Estimated by a model fitted to DFT

compound & system & functional & binding energy for Bi_C(+1) + Sn_C(+2) → Bi_C–Sn_C(+3) [eV] \\
\hline
4H-SiC & Bi on the C sublattice and Sn at a site normally held by C side by side & ML-estimated HSE06 & -0.31 \\